ML estimates for known or invented materials (not simulated directly):

Ca10Nb6Ag2Se3O34 (space group Pnc2, No. 30), native oxygen interstitial by ML-hybrid DFT (HSE06) (remark: further charges may be stable) => E(+1/0) - E_VBM 0.71 eV
AgNbO3 (space group Cm, No. 8), native oxygen interstitial by ML-r2SCAN with HSE06 band edges (remark: further charges may be stable) => E(+1/0) - E_VBM 0.90 eV
La4As2Se3 (space group Pbcn, No. 60), selenium vacancy defect by ML-DD-RSH-CAM (remark: further charges may be stable) => E(+1/0) - E_VBM 0.86 eV
Na4YReF12 (space group C2, No. 5), native fluorine interstitial by ML-hybrid DFT (HSE06) (remark: further charges may be stable) => E(+1/0) - E_VBM 0.61 eV
YHfInO5 (space group P1), interstitial Hf by ML-DD-RSH-CAM (remark: further charges may be stable) => E(+1/0) - E_VBM 5.21 eV
Ag2VO2(AsO4) (space group P-1, No. 2), substitutional nitrogen impurity at the oxygen site by ML-r2SCAN with HSE06 band edges (remark: further charges may be stable) => E(+1/0) - E_VBM 0.72 eV
DyP2O4I (space group P4/mmm), Sn on P's site by ML-hybrid DFT (HSE06) (remark: further charges may be stable; 4f levels left out) => E(+1/0) - E_VBM 0.44 eV
SrTaF7 (space group P2_1/m, No. 11), substitutional tungsten impurity at the tantalum site by ML-hybrid DFT (HSE06) (remark: further charges may be stable) => E(+1/0) - E_VBM 4.52 eV
AgInSe2 (space group I-42d, No. 122), substitutional fluorine impurity at the selenium site by ML-hybrid DFT (HSE06) (remark: further charges may be stable) => E(+1/0) - E_VBM 0.94 eV
BaBiAsO6 (space group P-31c, No. 163), substitutional nitrogen impurity at the oxygen site by ML-DD-RSH-CAM (remark: further charges may be stable) => E(+1/0) - E_VBM 2.91 eV
ullmannite-type BiIrSe, substitutional antimony impurity at the selenium site by ML-hybrid DFT (HSE06) (remark: further charges may be stable) => E(+1/0) - E_VBM 0.14 eV
ordered In0.5Al0.5Sb (space group I-42d, No. 122), substitutional arsenic impurity at the aluminum site by ML-DD-RSH-CAM (remark: further charges may be stable) => E(+1/0) - E_VBM 0.70 eV
ordered MgGeAs1.5P0.5 (space group C2, No. 5), phosphorus vacancy defect by ML-hybrid DFT (HSE06) (remark: further charges may be stable) => E(+1/0) - E_VBM 0.51 eV
LaCuSe2 (space group P21/c), F on Se's site by ML-r2SCAN with HSE06 band edges (remark: further charges may be stable) => E(+1/0) - E_VBM 1.69 eV
Cu4Sb2PtW2S12 (space group P1, No. 1), sulfur vacancy defect by ML-hybrid DFT (HSE06) (remark: further charges may be stable) => E(+1/0) - E_VBM 0.42 eV
Al2CS (space group P-4m2), N on C's site by ML-hybrid DFT (HSE06) (remark: further charges may be stable) => E(+1/0) - E_VBM 1.10 eV
SrInAlS4 (space group P4/nbm, No. 125), substitutional yttrium impurity at the strontium site by ML-r2SCAN with HSE06 band edges (remark: further charges may be stable) => E(+1/0) - E_VBM 3.09 eV
Ca3Ga2As4 (space group C2/c, No. 15), substitutional thulium impurity at the calcium site by ML-hybrid DFT (HSE06) (remark: further charges may be stable; 4f levels left out) => E(+1/0) - E_VBM 1.29 eV
ZnP2O6 (space group I4_132, No. 214), native oxygen interstitial by ML-r2SCAN with HSE06 band edges (remark: further charges may be stable) => E(+1/0) - E_VBM 1.73 eV
Ca3AlP3 (space group Pnma, No. 62), substitutional germanium impurity at the phosphorus site by ML-r2SCAN+rVV10 with HSE06 band edges (remark: further charges may be stable) => E(+1/0) - E_VBM 0.19 eV
KCdCl3 (space group R-3, No. 148), chlorine vacancy defect by ML-r2SCAN+rVV10 with HSE06 band edges (remark: further charges may be stable) => E(+1/0) - E_VBM 3.81 eV
Si5O(PO4)6 (space group R-3, No. 148), substitutional antimony impurity at the silicon site by ML-r2SCAN with HSE06 band edges (remark: further charges may be stable) => E(+1/0) - E_VBM 4.05 eV
DySbTe3 (space group R3m), Sb on Te's site by ML-r2SCAN+rVV10 with HSE06 band edges (remark: further charges may be stable; 4f levels left out) => E(+1/0) - E_VBM 0.01 eV
ordered Mg0.25Hg0.75S (space group P-43m, No. 215), substitutional indium impurity at the mercury site by ML-DD-RSH-CAM (remark: further charges may be stable) => E(+1/0) - E_VBM 1.78 eV
LiSrSb (space group P-6m2, No. 187), strontium antisite on the lithium site by ML-r2SCAN+rVV10 with HSE06 band edges (remark: further charges may be stable) => E(+1/0) - E_VBM 0.98 eV
BiP5O14 (space group C2/c, No. 15), oxygen vacancy defect by ML-hybrid DFT (HSE06) (remark: further charges may be stable) => E(+1/0) - E_VBM 2.29 eV
Zr3Sc2In2BiN9 (space group Pmn21), In on Sc's site by ML-r2SCAN with HSE06 band edges (remark: further charges may be stable) => E(+1/0) - E_VBM 0.01 eV
ordered Cs0.5K0.5TaSe3 (space group Cmcm, No. 63), substitutional gallium impurity at the selenium site by ML-hybrid DFT (HSE06) (remark: further charges may be stable) => E(+1/0) - E_VBM 0.91 eV
SiS2 (space group P2_1/c, No. 14), substitutional oxygen impurity at the sulfur site by ML-r2SCAN+rVV10 with HSE06 band edges (remark: further charges may be stable) => E(+1/0) - E_VBM 0.08 eV
InNbO4 (space group I4_1/a, No. 88), oxygen vacancy defect by ML-DD-RSH-CAM (remark: further charges may be stable) => E(+1/0) - E_VBM 4.35 eV
In3AlAs4 (space group P-43m), Al vacancy by ML-hybrid DFT (HSE06) (remark: further charges may be stable) => E(+1/0) - E_VBM 0.76 eV
AgMg3InS5 (space group P1, No. 1), magnesium antisite on the silver site by ML-r2SCAN with HSE06 band edges (remark: further charges may be stable) => E(+1/0) - E_VBM 2.84 eV